# Values estimated by a neural network for possibly hypothetical materials (not first-principles results)

- triclinic C22H40N4 [P-1, No. 2]: ML-HSE06 electronic permittivity 2.54
- rhombohedral LN [R-3c, No. 167]: ML-r²SCAN estimated band gap 3.03 eV
- hexagonal lithium vanadium ruthenium oxide (Li3V2RuO9) [P6/mmm, No. 191]: ML-r²SCAN formation energy -2.11 eV/atom
- hexagonal AlN (0001)B grown on orthorhombic Na3AgO2 (011): ML-r2SCAN+rVV10 with HSE06 band edges valence offset (film less substrate) -0.58 eV
- cubic SrLaCeAl4Sn [I-43m, No. 217]: ML-r²SCAN estimated band gap 0.00 eV
- tetragonal Mg3RhAl4 intermetallic [I4/mmm, No. 139], (112) slab: ML-r²SCAN work function 3.81 eV
- monoclinic sodium tin sulfide (Na6Sn2S7) [C2/c, No. 15]: ML-r²SCAN electron effective mass 0.37 m_e
- rhombohedral scandium tin phosphide (Sc2SnP) [R-3m, No. 166], (10-14) slab: ML-r2SCAN+rVV10 work function 3.96 eV
- orthorhombic CaSiHN2 [Pmc21, No. 26], temp. 300 K: ML-r²SCAN isotopically pure lattice thermal conductivity 6.9 W/(m K)
- monoclinic Nb5Al intermetallic [C2/m, No. 12], (010) slab: ML-r²SCAN work function 4.50 eV
- cubic HfRu (110) on tetragonal InGaAs2 (100) [zincblende (110)]: ML-r2SCAN+rVV10 (remark: this method failed a lab check) work of separation 2.56 J/m²
- monoclinic K6I3Br2Cl(110) surface [C2/m, No. 12], from the bulk band edges: ML-HSE06 ionization potential 6.31 eV
- cubic antimony [Fd-3m, No. 227], dilute solid solution of titanium: ML-r²SCAN heat of solution from its element 0.70 eV
- monoclinic S11H12Cl4CuN2 [C2/c, No. 15]: ML-r2SCAN+rVV10 hole mass 11.1 m_e
- tetragonal Ba2Sc7Hf2In3C3O2(001) surface [P4mm, No. 99]: ML-PBEsol surface energy 0.22 J/m2
- Ag (001) bonded to MgCO3 (10−14) (calcite structure): ML-r2SCAN+rVV10 (remark: this method failed a lab check) work of separation 0.45 J/m²
- tetragonal BeB2O4(100) surface [I4cm, No. 108]: ML-r²SCAN ionization potential 7.76 eV
- Be2GeTe4 [I-4]: ML-r2SCAN+rVV10 shear modulus 29.8 GPa
- tetragonal Al10Zn8In2Cu5Ge2 [P4/mmm, No. 123]: ML-r²SCAN plasma frequency 6.19 eV
- tetragonal cadmium molybdenum nitride (Cd3MoN4) [I-42m, No. 121]: ML-r²SCAN formation energy -0.04 eV/atom
- orthorhombic CaCu4Al intermetallic [Cmmm, No. 65], (010) slab: ML-r²SCAN work function 3.11 eV
- ErSb/Si (110) Schottky contact, with Sc segregated at the interface: ML-r2SCAN with HSE06 band edges (remark: this method failed a lab check; 4f levels left out) electron barrier 0.49 eV
- a-SiO2/a-HfO2 interface with B–W oxide interlayer (cation ratio 75:25): ML-r²SCAN (remark: a learned potential made the glass; this method failed a lab check; the HfO2 is largely crystalline) threshold shift -0.197 V
- P21/c Ba2TiO4(001) on Cc Cu2SnS3(010): ML-r2SCAN+rVV10 with HSE06 band edges valence offset (film less substrate) -2.18 eV